Estimated by a model fitted to DFT

orthorhombic NiSi(001) on rhombohedral AgScO2(11-20) was studied in ML-predicted r2SCAN+rVV10 (remark: this method failed a lab check: work of separation), where its interface separation energy equals 1.94 J/m². Within ML-predicted r2SCAN+rVV10, Pm-3m FeRh(110) on P4/mbm RbAlF4(001) (remark: this method failed a lab check: work of separation) is found to have an interface separation energy of 0.19 J/m². F-43m ScNiSb(110) on Pnma Ca2Si(011) was studied in ML-predicted r2SCAN+rVV10, where its interface separation energy equals 1.48 J/m². Within ML-predicted r2SCAN+rVV10, tetragonal Nb3Si2(111) on CsCl-type TiRe(111) is found to have an interface separation energy of 4.88 J/m².